Surrogate-model predictions

1. Fd-3m YRh2(110) on P2/c GdTaO4(010): ML-r2SCAN+rVV10 (remark: this method failed a lab check: work of separation) interfacial work of separation 1.58 J m⁻²
2. film of rhombohedral Ca2PI(0001) on tetragonal PbTiO3(100): ML-r2SCAN+rVV10 interfacial work of separation 0.29 J m⁻²
3. film of cubic LuMg(110) on layered perovskite Ca3Ti2O7(110): ML-r2SCAN+rVV10 (remark: this method failed a lab check: work of separation) interfacial work of separation 1.78 J m⁻²
4. R-3m Ge4As2Te7(0001) on R-3 MgPSe3(0001): ML-r2SCAN+rVV10 interfacial work of separation 0.23 J m⁻²
5. film of tetragonal Hf2Si(211) on hexagonal Ta2GaC(0001): ML-r2SCAN+rVV10 interfacial work of separation 4.74 J m⁻²
6. film of bct In(101) on hexagonal ZrNi3(0001): ML-r2SCAN+rVV10 interfacial work of separation 2.81 J m⁻²
7. film of orthorhombic Ag3Sn(100) on trigonal HfTe2(0001): ML-r2SCAN+rVV10 interfacial work of separation 0.55 J m⁻²
8. film of orthorhombic YGe(111) on cubic LaSn3(110): ML-r2SCAN+rVV10 interfacial work of separation 1.49 J m⁻²
9. Cmcm HfSi2(010) on Fd-3m LaMg2(110): ML-r2SCAN+rVV10 interfacial work of separation 2.48 J m⁻²
10. film of cubic HfN(100) on CsCl-type TiRe(100): ML-r2SCAN+rVV10 interfacial work of separation 6.74 J m⁻²
11. film of hexagonal Ti(10-10) on cubic NaF(100): ML-r2SCAN+rVV10 (remark: this method failed a lab check: work of separation) interfacial work of separation 0.74 J m⁻²
12. film of CrB-type NiB(110) on orthorhombic Zr3AlN(021): ML-r2SCAN+rVV10 interfacial work of separation 4.48 J m⁻²
13. film of monoclinic NbSb2(10-1) on hexagonal Hf(10-11): ML-r2SCAN+rVV10 interfacial work of separation 2.58 J m⁻²
14. Fd-3m Bi2Ru2O7(110) on Pa-3 MgTe2(110): ML-r2SCAN+rVV10 (remark: this method failed a lab check: work of separation) interfacial work of separation 1.4 J m⁻²
15. Pm-3m YPd3(110) on P-3m1 Zr5Te6(11-20): ML-r2SCAN+rVV10 interfacial work of separation 2.62 J m⁻²
16. film of cubic V3Si(110) on monoclinic Nb2Se(001): ML-r2SCAN+rVV10 interfacial work of separation 2.93 J m⁻²
17. film of cubic YZn(110) on cubic CoGa(111): ML-r2SCAN+rVV10 interfacial work of separation 3.68 J m⁻²
18. film of CsCl-type HoRh(110) on full-Heusler Co2MnGe(110): ML-r2SCAN+rVV10 interfacial work of separation 3.31 J m⁻²
19. film of cubic LuRh2(110) on cubic GaP(110): ML-r2SCAN+rVV10 (remark: this method failed a lab check: work of separation) interfacial work of separation 2.94 J m⁻²
20. film of cubic YZn(111) on fcc Cu(100): ML-r2SCAN+rVV10 interfacial work of separation 2.95 J m⁻²
21. film of rhombohedral La4Ti3O12(01-12) on tetragonal InPS4(100): ML-r2SCAN+rVV10 interfacial work of separation 0.41 J m⁻²
22. W(110) on Mo-ended SrMoO3(001) (cubic perovskite structure): ML-r2SCAN+rVV10 (remark: this method has passed no lab check, and failed one on pairs that react) interfacial work of separation 3.18 J m⁻²
23. film of orthorhombic ZrSi(001) on hexagonal Pm(0001): ML-r2SCAN+rVV10 interfacial work of separation 2.47 J m⁻²
24. Pm-3m YAg(100) on Pnma GdGaO3(100): ML-r2SCAN+rVV10 (remark: this method failed a lab check: work of separation) interfacial work of separation 2.51 J m⁻²
25. film of TaN(10-10) (P-6m2) on orthorhombic FeP2(101): ML-r2SCAN+rVV10 (remark: this method failed a lab check: work of separation) interfacial work of separation 1.85 J m⁻²
26. film of orthorhombic Rb2P3(001) on cubic MgSe2(100): ML-r2SCAN+rVV10 interfacial work of separation 0.44 J m⁻²
27. P-6m2 WC(11-20) on P6/mmm AlB2(10-11): ML-r2SCAN+rVV10 interfacial work of separation 3.61 J m⁻²
28. film of tetragonal BaTiO3(100) on orthorhombic PtGeSe(100): ML-r2SCAN+rVV10 interfacial work of separation 1.01 J m⁻²
29. film of hexagonal Sr(10-10) on orthorhombic PdGe(101): ML-r2SCAN+rVV10 interfacial work of separation 2.17 J m⁻²
30. Fd-3m LuRh2(110) on Fm-3m CeO2(110): ML-r2SCAN+rVV10 (remark: this method failed a lab check: work of separation) interfacial work of separation 2.37 J m⁻²
31. Immm Li2PdO2(001) on Pnma SrCaSi(101): ML-r2SCAN+rVV10 interfacial work of separation 1.21 J m⁻²
32. film of orthorhombic ZnGeN2(010) on orthorhombic InGaN2(010) [wurtzite (10-10)]: ML-r2SCAN+rVV10 interfacial work of separation 2.11 J m⁻²